# Approximate values from a learned model for materials that may not exist (not calculations)

Calculations on Rb8Zn4SiGe3 in P21 with ML-r2SCAN meta-GGA yield a r2SCAN high-frequency relative permittivity of 7.67.
With ML-r2SCAN meta-GGA, we obtain for SmHO in P4/nmm an E_form of -2.40 eV/atom.
Calculations on Ba3Sc4Zn3Ag4Sn8S24 in P-1 with ML-r2SCAN+rVV10 yield an estimated E_gap of 1.21 eV.
With ML-r2SCAN meta-GGA, we obtain for La8Nb2Al in C2/m an unscreened plasma frequency of 2.28 eV.
With ML-r2SCAN+rVV10, we obtain for a neutral oxygen vacancy in Bi2GeTeO8 in P-1 (O-rich chemical potentials) a ΔE_f of 2.34 eV.
Calculations on the (0 0 1) face of trirutile zinc tantalate (from the bulk band edges) with ML-HSE06 hybrid DFT yield a VBM depth below vacuum of 7.45 eV.
Calculations on the (1 0 0) face of Y3Ge2Si2 in C2/m with ML-DFT (PBEsol) yield a vacuum work function of 3.83 eV.
Calculations on Eu2SiO4Se in Pc with ML-HSE06 hybrid DFT yield an estimated E_gap of 0.62 eV.
With ML-r2SCAN+rVV10, we obtain for RbHoP2O7 in P21/c (remark: 4f levels left out) an estimated E_gap of 5.86 eV.
With ML-r2SCAN+rVV10 with HSE06 band edges, we obtain for AgBr(100)/PrAlO3(10-14) (remark: 4f levels left out) a VBM of AgBr relative to PrAlO3 of 1.32 eV.
With ML-r2SCAN meta-GGA, we obtain for ThHg3 in P63/mmc an unscreened plasma frequency of 4.41 eV.
With ML-HSE06 + spin-orbit coupling, we obtain for an InGaAs (In content 68.75%)/GaAs heterostructure on a (001) AlAs0.8125Sb0.1875 substrate (remark: this method failed a lab check) a CBM of GaAs relative to In0.6875Ga0.3125As of 0.43 eV.
Calculations on an indium vacancy in K2InGaSn4 in Cc (in the growth limit that most favours this defect) with ML-r2SCAN with HSE06 band edges (remark: further charges may be stable) yield a defect formation energy with E_F halfway between the VBM and CBM of 1.25 eV.
With ML-r2SCAN+rVV10, we obtain for the (1 1 1) face of Li2SbAsO4F4 in C2 a VBM depth below vacuum of 8.27 eV.
Calculations on TaVP4 in P-31m with ML-r2SCAN meta-GGA yield an estimated E_gap of 0.00 eV.
With ML-r2SCAN with HSE06 band edges, we obtain for Rh2Sb/Si(111) (remark: this method failed a lab check) a Schottky barrier height for electrons of 0.58 eV.